Estimated by a model fitted to DFT

At the estimated HSE06 level, Ga on O's site next to S on O's site in quartz-type GeO2 (remark: shallow levels aren't counted) shows a E_C − ε(+3/+1) of 3.45 eV.